formula & symmetry & functional & remark & result \\
\hline
Y2CrTiO8 & F222, orthorhombic & ML-r2SCAN+U & without LO-TO splitting & highest optical phonon frequency at Γ 923 cm⁻¹ \\
Co in the Pd matrix (T = 600 K) & - & ML-r2SCAN meta-GGA & - & free energy change per solute atom on segregation from the bulk to grain boundaries -0.17 eV \\